# Values estimated by a neural network for materials that may not exist

crystal; theory; remark; result
tetragonal MgTa₂O₆(100)/tetragonal InGaP₂(100) [zincblende (110)]; ML-r2SCAN+rVV10 with HSE06 band edges; -; Ev(MgTa₂O₆) - Ev(InGaP₂) -3.15 eV
Pnma CaTiO3(010) on P63/mmc LaSeF(0001); ML-r2SCAN+rVV10 with HSE06 band edges; -; Ev(CaTiO₃) - Ev(LaSeF) -2.01 eV
trigonal AlAsO₄(011̄2)/monoclinic Ta₂O₅(100); ML-r2SCAN+rVV10 with HSE06 band edges; -; Ev(AlAsO₄) - Ev(Ta₂O₅) -1.00 eV
cubic LiZnP(110)/cubic Si(100); ML-r2SCAN+rVV10 with HSE06 band edges; -; Ev(LiZnP) - Ev(Si) -0.24 eV
orthorhombic Rb₂S₃(010)/tetragonal CuInS₂(110); ML-r2SCAN+rVV10 with HSE06 band edges; -; Ev(Rb₂S₃) - Ev(CuInS₂) -0.30 eV
Fm-3m Be2C(111) on Imma MgB7(001); ML-r2SCAN+rVV10 with HSE06 band edges; -; Ev(Be₂C) - Ev(MgB₇) 0.63 eV
cubic SiC₂N₄(100)/cubic Si(111), fit 4; ML-r2SCAN+rVV10 with HSE06 band edges; -; Ev(SiC₂N₄) - Ev(Si) -2.08 eV
cubic PbSe(110)/rhombohedral AlF₃(011̄2); ML-r2SCAN+rVV10 with HSE06 band edges; -; Ev(PbSe) - Ev(AlF₃) 7.04 eV
tetragonal SnO₂(100)/hexagonal ZnO(101̄0); ML-r2SCAN+rVV10 with HSE06 band edges; -; Ev(SnO₂) - Ev(ZnO) -1.08 eV
trigonal CaMg₂Bi₂(0001)/tetragonal PbTiO₃(100); ML-r2SCAN+rVV10 with HSE06 band edges; -; Ev(CaMg₂Bi₂) - Ev(PbTiO₃) 3.26 eV
orthorhombic AlInN₂(100) [wurtzite (11-20)]/tetragonal HfO₂(101); ML-r2SCAN+rVV10 with HSE06 band edges; -; Ev(AlInN₂) - Ev(HfO₂) 1.82 eV
cubic PbF₂(110)/tetragonal SnO₂(100); ML-r2SCAN+rVV10 with HSE06 band edges; -; Ev(PbF₂) - Ev(SnO₂) 0.24 eV
orthorhombic ZnSb(001)/cubic Si(100); ML-r2SCAN+rVV10 with HSE06 band edges; -; Ev(ZnSb) - Ev(Si) 0.39 eV
F-43m AlAs(110) on F-43m ErNiSb(100); ML-r2SCAN+rVV10 with HSE06 band edges; 4f levels left out; Ev(AlAs) - Ev(ErNiSb) -1.01 eV
tetragonal BiOI(001)/rhombohedral LiRhO₂(101̄4); ML-r2SCAN+rVV10 with HSE06 band edges; -; Ev(BiOI) - Ev(LiRhO₂) -1.38 eV
cubic RbH(100)/orthorhombic YAlO₃(110); ML-r2SCAN+rVV10 with HSE06 band edges; -; Ev(RbH) - Ev(YAlO₃) 1.83 eV
orthorhombic GeAsSe(001)/orthorhombic SiB₃(110); ML-r2SCAN+rVV10 with HSE06 band edges; -; Ev(GeAsSe) - Ev(SiB₃) -0.20 eV
P42/mnm SnO2(101) on F-43m BeTe(110); ML-r2SCAN+rVV10 with HSE06 band edges; -; Ev(SnO₂) - Ev(BeTe) -2.85 eV
I-42m Cu2CdGeSe4(001) on Fm-3m CeO2(110); ML-r2SCAN+rVV10 with HSE06 band edges; -; Ev(Cu₂CdGeSe₄) - Ev(CeO₂) 1.90 eV
rhombohedral Ba₃Nb₂O₈(0001)/tetragonal Ba₂ZnN₂(110); ML-r2SCAN+rVV10 with HSE06 band edges; -; Ev(Ba₃Nb₂O₈) - Ev(Ba₂ZnN₂) -3.50 eV
monoclinic HfSe₃(001)/cubic BN(100); ML-r2SCAN+rVV10 with HSE06 band edges; -; Ev(HfSe₃) - Ev(BN) 0.74 eV
hexagonal Ba₄Ta₂O₉(0001)/tetragonal GeO₂(100), fit 3; ML-r2SCAN+rVV10 with HSE06 band edges; -; Ev(Ba₄Ta₂O₉) - Ev(GeO₂) 3.25 eV
orthorhombic MgSiN₂(010)/rhombohedral Ga₂O₃(011̄2), fit 2; ML-r2SCAN+rVV10 with HSE06 band edges; -; Ev(MgSiN₂) - Ev(Ga₂O₃) 1.00 eV
rhombohedral RbTmO₂(101̄4)/tetragonal SrTiN₂(001); ML-r2SCAN+rVV10 with HSE06 band edges; 4f levels left out; Ev(RbTmO₂) - Ev(SrTiN₂) -2.29 eV